# Neural-network predictions for real and hypothetical materials (not calculations)

Within ML-r2SCAN, crystalline Hf3MoN4 on amorphous HfO2 (remark: a learned potential made the glass) is found to have a unrelaxed work of separation of 2.4 J/m².
crystalline NbTlC2 on a-HfO2 was studied in ML-r2SCAN (remark: a learned potential made the glass), where its unrelaxed work of separation equals 1.1 J/m².
Within ML-r2SCAN, crystalline AgTa on a-HfSiO4 (remark: a learned potential made the glass) is found to have a unrelaxed work of separation of 1.3 J/m².
Within ML-r2SCAN, largely disordered ZrMo on a-HfSiO4, with 7 interfacial O atoms per nm² (remark: a learned potential made the glass) is found to have a unrelaxed work of separation of 2.3 J/m².